Estimates for ideal, clean interfaces

Pt3Sn(111)/B-terminated ditantalum boride (001) (CuAl2 structure) / ML-r2SCAN+rVV10 (remark: this method has passed no lab check, and failed one on pairs that react) / ideal work of separation (W_sep) 3.64 J/m²
rhombohedral PtCoO2(01-12) on cubic cobalt disilicide (110) / ML-r2SCAN+rVV10 / separation work 2.72 J/m²
rhodium(001)/divanadium carbide (110) (ζ-Fe2N structure) / ML-r2SCAN+rVV10 (remark: this method has passed no lab check, and failed one on pairs that react) / ideal work of separation (W_sep) 5.53 J/m²
monoclinic Nb6C5(11-1) on rhombohedral Ti5Al2C3(0001) / ML-r2SCAN+rVV10 / separation work 3.96 J/m²